HfC7Zr13N28 (R3) | ML-HSE06 | predicted electronic band gap: 2.98 eV
Rb2AlF5 (P4/mmm) | ML-HSE06 | predicted electronic band gap: 8.43 eV
V5Se2S3O20 (Pnma, no. 62) | ML-HSE06 | predicted electronic band gap: 2.13 eV
Hf3ZrTi4O16 (P63/m, no. 176) | ML-DD-r²SCANH with spin-orbit coupling | predicted electronic band gap: 5.30 eV
Si2O(ScO3)2 (R-3, no. 148) | an ML model of an optimally tuned hybrid | predicted electronic band gap: 7.88 eV
AgGaP2S6 (Cmm2, no. 35) | ML-HSE06 | predicted electronic band gap: 2.47 eV
Rb2Ta2W2Se3O9 (Pnma, no. 62) | ML-HSE06 | predicted electronic band gap: 2.18 eV
C18H12N6 (P-1) | ML-HSE06 | predicted electronic band gap: 3.79 eV
Cs2Hf2MgTe10 (P21) | ML-HSE06 | predicted electronic band gap: 1.14 eV
TlCu2GaSe4 (I-42m, no. 121) | ML-HSE06 | predicted electronic band gap: 0.05 eV
La5Bi2O11 (R3c, no. 161) | ML-DD-r²SCANH with spin-orbit coupling | predicted electronic band gap: 1.66 eV
YSi4B18C (C2/m) | ML-HSE06 | predicted electronic band gap: 1.99 eV